These calculated values have been blurred a little, so none is exact.

For the Sr$_{2}$Nb$_{2}$O$_{7}$(010)/SnO(001) heterojunction, approximate r²SCAN+rVV10 with HSE06 band edges gives the valence-band edge of the film above that of the substrate as about -2.76 eV.
For reference, the approximate r²SCAN+rVV10 with HSE06 band edges valence-band edge of the film above that of the substrate for C2221 Y3TaO7(100) on F-43m ScNiSb(110) is -3.85 eV.
We consider the BeO(10-10)/CdBr$_{2}$(0001) [4H polytype] heterojunction, for which the approximate r²SCAN+rVV10 with HSE06 band edges valence-band edge of the film above that of the substrate is about -0.85 eV.
For a system consisting of Pnma Ca2Si(001) on C2/c Ta2O5(100), the approximate r²SCAN+rVV10 with HSE06 band edges valence-band edge of the film above that of the substrate is 3.70 eV.
Approximate r²SCAN+rVV10 with HSE06 band edges valence-band edge of the film above that of the substrate for Pbcn AlTaO4(010) on Pnma SrCaSi(100): -4.01 eV.
Evaluating the valence-band edge of the film above that of the substrate for the AgCu$_{2}$PS$_{4}$(010)/Y$_{3}$TaO$_{7}$(110) heterojunction with approximate r²SCAN+rVV10 with HSE06 band edges gives 2.21 eV.
For the CdP$_{2}$(110)/CuGaS$_{2}$(101) heterojunction, the valence-band edge of the film above that of the substrate expected from approximate r²SCAN+rVV10 with HSE06 band edges is about -0.4 eV.
